Surrogate-model predictions

When body-centered cubic Na(100) on top of TaN(10-11) (P-6m2) is calculated with estimated r²SCAN+rVV10, the work of separation is 1.2 J/m2.
We ran estimated r²SCAN+rVV10 on cubic ScAl3(110) on top of body-centered cubic V(100) and found that its work of separation is 3.91 J/m2.
When fcc Cu(111) on top of rhombohedral CsICl2(11-20) is calculated with estimated r²SCAN+rVV10 (remark: this method failed a lab check: work of separation), the work of separation is 1.37 J/m2.
When F-43m NiMnSb(110) on C2/m CoGe(110) is calculated with estimated r²SCAN+rVV10, the work of separation is 2.68 J/m2.